Estimated by a model fitted to DFT

* θ-Al2O3 in #12, Bi diffusing interstitially, 1- charge state: ML-predicted HSE06 hybrid DFT migration barrier 0.65 eV
* BAs in F-43m, Mo migration by the interstitial mechanism, zinc-blende, charge +2: surrogate HSE06 hybrid DFT migration barrier 2.36 eV
* ferroelectric orthorhombic HfO2, defect pair of substitutional Sc on the Hf site and substitutional Sn on the Hf site: ML-estimated HSE06 hybrid DFT (remark: shallow levels aren't counted) (0/-) acceptor level above the valence band 0.74 eV
* 4H-SiC in #186, defect pair of antisite Si on the C sublattice and Fe in an interstitial position: estimated HSE06 hybrid DFT pairing energy (> 0 is attractive) for (Si_{C}–Fe_{i})^2+ from Si_{C}^0 + Fe_{i}^2+ 1.18 eV
* rhombohedral LaAlO3, defect pair of substitutional As on the La site and substitutional Hf on the Al site: estimated HSE06 hybrid DFT (remark: shallow levels aren't counted) (3+/+) transition level above the valence band 2.24 eV
* Ge, vacancy-assisted diffusion of substitutional Ca on Ge sites, 4- charge state: ML-estimated r2SCAN meta-GGA migration barrier 2.01 eV
* ZrO2 in P42/nmc, Sb migration by the interstitial mechanism, tetragonal, charge +1: surrogate r2SCAN meta-GGA migration barrier 1.27 eV
* GaN, Ru diffusing interstitially, 4+ charge state: estimated r2SCAN meta-GGA migration barrier 2.14 eV
* GaAs, defect pair of substitutional Sr on the Ga site and substitutional Y on the Ga site: ML-predicted HSE06 hybrid DFT (remark: shallow levels aren't counted) (+/0) donor level above the valence band 0.07 eV
* AlN, defect pair of substitutional Cl on the N site and substitutional Fe on the Al site: surrogate HSE06 hybrid DFT (remark: shallow levels aren't counted) (2+/+) double donor level above the valence band 1.72 eV
* β-Ga2O3 in #12, Br diffusing interstitially, 3+ charge state: surrogate r2SCAN meta-GGA migration barrier 0.76 eV
* HfZrO4 in Pc, Ge on Zr's site next to Zn on Zr's site, an ordered alloy: estimated HSE06 hybrid DFT pairing energy (> 0 is attractive) for (Ge_{Zr}–Zn_{Zr})^2+ from Ge_{Zr}^+ + Zn_{Zr}^+ 0.43 eV
* Sc2O3 in Ia-3, Pd migration by the interstitial mechanism, bixbyite, charge +1: ML-predicted r2SCAN meta-GGA migration barrier 1.11 eV
* h-BN in P63/mmc, F on N's site next to W on B's site: estimated HSE06 hybrid DFT pairing energy (> 0 is attractive) for (F_{N}–W_{B})^2- from F_{N}^- + W_{B}^- 3.73 eV
* Si, defect pair of H in an interstitial position and Ni in an interstitial position: ML-predicted HSE06 hybrid DFT pairing energy (> 0 is attractive) for (H_{i}–Ni_{i})^+ from H_{i}^+ + Ni_{i}^0 0.26 eV
* bixbyite In2O3 in Ia-3, Nb on In's site next to interstitial Co: ML-HSE06 hybrid DFT (remark: shallow levels aren't counted) (3+/2+) triple donor level above the valence band 2.42 eV
* zinc-blende Si0.5Ge0.5 in #216, defect pair of substitutional Bi on the Ge site and substitutional Mg on the Si site, ordered alloy: ML-estimated HSE06 hybrid DFT pairing energy (> 0 is attractive) for n-type limit, E_F = E_c 0.94 eV
* alpha-quartz SiO2, defect pair of substitutional B on the Si site and Fe in an interstitial position: surrogate HSE06 hybrid DFT pairing energy (> 0 is attractive) for (B_{Si}–Fe_{i})^+ from B_{Si}^0 + Fe_{i}^+ 3.04 eV
* cubic CaF2, defect pair of substitutional Cl on the F site and substitutional Nb on the Ca site: estimated HSE06 hybrid DFT pairing energy (> 0 is attractive) for neutral pair from neutral constituents 0.75 eV
* β-Si3N4, defect pair of substitutional La on the Si site and substitutional P on the Si site: ML-HSE06 hybrid DFT pairing energy (> 0 is attractive) for neutral pair from neutral constituents 4.6 eV